At the ML-r²SCAN+U+rVV10 level, NiMn5O12 (nickel manganese oxide) (C2/m, monoclinic) shows an effective mass of electrons of 1.93 mₑ. At the ML-DFT (r2SCAN) level, ErOsN2 (erbium osmium nitride) (Pnma, orthorhombic) (remark: 4f levels left out) shows a predicted energy gap of 0.00 eV. According to ML-DFT (r2SCAN), the (11-20) surface of GaCrO3 (R3c) has a VBM depth below vacuum of 5.83 eV. According to ML-DFT (r2SCAN), Hf7O16Si (F-43m, cubic) (remark: without LO-TO splitting) has an ω_max(Γ) of 828 1/cm. At the ML-DFT (r2SCAN) level, the (100) facet of Mn2N3Si (Cmc21, orthorhombic) shows a specific surface energy of 1.42 J/m². At the ML-r²SCAN+U level, AsCr3Li12O18P2 (P-1, triclinic) shows a valence-band hole effective mass of 18.0 mₑ. At the ML-HSE06 + spin-orbit coupling level, the CdSe0.5625S0.4375/Hg0.75Zn0.25Se heterojunction on GaSb(110) (remark: this method failed a lab check) shows a band offset VBM(CdS0.4375Se0.5625) − VBM(Zn0.25Hg0.75Se) of -0.56 eV. At the ML-r²SCAN with HSE06 band edges level, a Nb substitutional on Li (Nb(Li)) in ordered Na0.75Li0.25H (Cmmm, orthorhombic) (remark: further charges may be stable) shows a (+/0) level relative to the valence band maximum of 3.34 eV.